ML-r²SCAN+rVV10 predicts that amorphous Zn73Si22In5 oxide (remark: a learned potential made the glass) has a modulus of elasticity of 86 GPa.
ML-r²SCAN+rVV10 gives hexagonal V₂AlC(0001) grown on monoclinic CaAl₄O₇(100) (remark: this method failed a lab check) an interface separation energy of 1.41 J/m^2.
ML-r2SCAN meta-GGA gives AcAlO₃ (space group Pm-3m) an optical dielectric constant calculated with r2SCAN of 4.18.
ML-r2SCAN meta-GGA predicts that Gd2ZrO5 (space group Pnma) (at 300 K) has an isotopically pure lattice thermal conductivity of 5.8 W/(m·K).
ML-r²SCAN+rVV10 with HSE06 band edges predicts that a monoclinic SrSiO₃(100)/orthorhombic Ba₂ZnSb₂(010) stack, coincidence cell 2 has a VBM of SrSiO₃ relative to Ba₂ZnSb₂ of -4.77 eV.
ML-r2SCAN meta-GGA predicts that Pd₆AuZn (space group P-6m2) has an unscreened plasma frequency of 4.67 eV.
ML-r²SCAN+rVV10 predicts that amorphous 81HfO₂·10.3MgO·6.2SiO₂·2.6Al₂O₃ (remark: a learned potential made the glass) has a mass density of 8.43 g/cm³.
ML-HSE06 with spin–orbit coupling predicts that In0.25Ga0.75As0.4375P0.5625/Al0.8125Ga0.1875As0.3125P0.6875 on GaP(001) (remark: this method failed a lab check) has a CBM of Al₀.₈₁₂₅Ga₀.₁₈₇₅As₀.₃₁₂₅P₀.₆₈₇₅ relative to In₀.₂₅Ga₀.₇₅As₀.₄₃₇₅P₀.₅₆₂₅ of -0.35 eV.